Predictions of a model fitted to DFT for possibly hypothetical materials (not simulated directly):

hexagonal Y<sub>2</sub>NiAs<sub>2</sub> (#194) / ML-r²SCAN / shear modulus: 54 GPa
hexagonal Ti<sub>3</sub>Ni<sub>3</sub>NO<sub>10</sub> (#186) / ML-r²SCAN / shear modulus: 66 GPa